Estimates, from a fitted model

For each compound: ML-estimated formation enthalpy [eV/atom]; ML-estimated modulus of elasticity [GPa]; ML-estimated bulk modulus [GPa]
TbH3 is -0.63 128 90
C2/c Cs₂O₁₀S₃ is -1.79 19.2 16
Cd₂N₆ is 0.53 41.9 39
LaSnZn₂ is -0.55 99 65
NdCoS₀.₂₅O₂.₇₃₅ is -2.58 149 140
Pt₅Yb is -0.53 224 200
BiHoS3 is -1.28 66 54
indium(III) hydride (InH₃) is 0.33 28.9 16
AgCl₆Cs₂Lu is -2.18 30.0 28
Eu₃Zn₅ is -0.34 53 40
AlK₃Se₃ is -1.43 21.5 20
Ba2Ag6Te2Se7 is -0.65 37.1 36
C₃N is 0.19 84 40
NiSb2W3O13 is -1.90 118 90
Ba3Co2V2CuS12 is -1.25 55 45
AuClS is -0.19 21.3 20
Cl₁₅LuPb₄Pd₂ is -1.30 24.4 26
HSn is 0.15 36.8 22
LiO₂Sm is -3.16 136 110
Mg₃Zr is -0.06 82 52
O₇Sc₂Sn₂ is -2.85 266 210
Ca₂MgN₂ is -0.94 125 90
BiPd₃ is -0.29 92 140
FePO3 is -2.12 112 90